TiTa4Sc6 (Cmmm) / ML-r2SCAN / shear modulus: 36.6 GPa
Sr3Zn4Al2 (C2/m) / ML-r2SCAN / estimated band gap: 0.00 eV
K3Ag3As2 (R-3m), W substituting for As / ML-r2SCAN+rVV10 with HSE06 band edges (remark: further charges may be stable) / E(0/+) - E_VBM: 0.59 eV
amorphous WTaCoB (atomic ratio W:Ta:Co:B = 60:23:13:4) / ML-r2SCAN (remark: a learned potential made the glass) / material density: 16.65 g/cm3
amorphous Mg50Ta30Al20 oxide / ML-r2SCAN (remark: a learned potential made the glass) / static dielectric constant: 13.1
orthorhombic lead(II) zirconate, Ta substituting for Zr / an ML model of the study of a defect (r2SCAN, against HSE06's band edges) (remark: further charges may be stable) / formation energy of the defect with the Fermi level at mid-gap, under growth conditions that favour it: -0.15 eV
La3Y2H5O10 (Pnma) / ML-r2SCAN+rVV10 / average electron effective mass: 1.80 m_0
V5Pd3Pb2O10 (P-1) / ML-r2SCAN / E_form: -1.90 eV per atom
PrSiWS6 (P1) / ML-r2SCAN+rVV10 (remark: 4f levels left out) / estimated band gap: 0.74 eV
Cs4CaZn3Sb3AsO12 (R3) / ML-r2SCAN / shear modulus: 16.5 GPa
crystalline MoTiN2 on SiO2 / ML-r2SCAN (remark: a learned potential made the glass) / rigid work of separation: 0.83 J/m²
Ba2GeSe4 (P21/m), calculated at 300 K / ML-r2SCAN+rVV10 / k_L (no isotope scattering): 0.70 W/mK
Mn9Al6Si6Mo3Rh2 (P-3m1) / ML-PBEsol / electrical resistivity at 300 K: 67 μΩ cm
GeSn (Sn fraction 0.125)/SiGe (Ge fraction 0.6875) interface, pseudomorphic on Ge(110) / ML-HSE06+SOC (remark: this method failed a lab check) / hole barrier from Ge0.875Sn0.125 into Si0.3125Ge0.6875: 0.47 eV
Fe12Cu3Pt2 (P-3m1) / ML-r2SCAN / B_0: 179 GPa
Ba12Pd5Pt(010) slab (P-1) / ML-r2SCAN / WF: 2.27 eV